Surrogate-model predictions:

Fe₅ZnO₉ (P1̄)
functional: ML-r2SCAN+U
predicted bandgap: 0.6 eV

Na2VAsO6 (R3)
functional: ML-DFT (r2SCAN)
predicted bandgap: 2.4 eV

LaSe₂S (Cmcm)
functional: ML-r2SCAN+rVV10
predicted bandgap: 0.0 eV

Bi₇O (P3̄m1)
functional: ML-r2SCAN+rVV10
predicted bandgap: 0.0 eV

Fe₄Eu₂Br₉Cl₃ (C2/c)
functional: ML-vdW-DF-cx
predicted bandgap: 0.1 eV

Sc₂LuNa₂SiTe₇ (Cc)
functional: ML-r2SCAN+rVV10
predicted bandgap: 0.6 eV

Nb₇LaSe₁₉ (P3̄m1)
functional: ML-r2SCAN+rVV10
predicted bandgap: 0.0 eV

Cu₂In₃Al₃Ca₂ (Cm)
functional: ML-DFT (r2SCAN)
predicted bandgap: 0.0 eV

W₆Nb₂Ge (P3̄m1)
functional: ML-DFT (r2SCAN)
predicted bandgap: 0.0 eV

Cu₃InAlCsSiTe₇ (C222₁)
functional: ML-r2SCAN+rVV10
predicted bandgap: 0.9 eV

Cs₃B₁₂H₁₂I (R3̄m)
functional: ML-DFT (r2SCAN)
predicted bandgap: 5.1 eV

Ga₂CdBr₂Cl₂ (C2/m)
functional: ML-r2SCAN+rVV10
predicted bandgap: 2.8 eV

Cs₃TeO₄Cl (P4̄3m)
functional: ML-r2SCAN+rVV10
predicted bandgap: 3.9 eV

Al₂MgBa₄O₈ (P2₁)
functional: ML-DFT (r2SCAN)
predicted bandgap: 4.4 eV

RhTiPuLa (Cmcm)
functional: ML-DFT (r2SCAN)
predicted bandgap: 0.0 eV

Zn₂KO₂ (P2/c)
functional: ML-DFT (r2SCAN)
predicted bandgap: 0.8 eV